Estimated by a model fitted to DFT

surrogate HSE06 run on rutile SnO2, Al_Sn-Cr_i complex (remark: shallow levels aren't counted) finished: thermodynamic charge transition level (+1/0) from the valence band = 2.82 eV
ML-predicted HSE06 run on diamond, nearest-neighbour configuration of a single Cr interstitial and Mn substituting for C (remark: shallow levels aren't counted) finished: thermodynamic +3/+2 level above the valence band = 0.22 eV
ML-predicted HSE06 run on wurtzite GaN (P63mc), Ag on Ga's site next to C on N's site (remark: shallow levels aren't counted) finished: ε(+3/+2) referenced to the valence band edge = 0.64 eV
estimated HSE06 run on alpha-Al2O3, Hf on Al's site next to Mn on Al's site (remark: shallow levels aren't counted) finished: ε(0/-1) − E_V = 6.58 eV